Estimated by a model fitted to DFT

ML-predicted HSE06 run on monoclinic ZrO2 in P2_1/c, Ni at an interstitial site adjacent to N at an interstitial site finished: binding energy (positive if they attract) (between neutral defects) = 1.59 eV
ML-estimated HSE06 run on MgO, Nb dopant on a Mg site adjacent to a Li dopant on a Mg site finished: binding energy (positive if they attract) (Li_Mg(-1) + Nb_Mg(0) → Li_Mg–Nb_Mg(-1)) = 0.12 eV
ML-estimated HSE06 run on quartz (SiO2) in P3_221, Na at an interstitial site adjacent to C at an interstitial site finished: binding energy (positive if they attract) (between neutral defects) = 3.77 eV
ML-predicted HSE06 run on diamond-cubic C, B_i diffusion, net charge 0 finished: migration barrier = 1.38 eV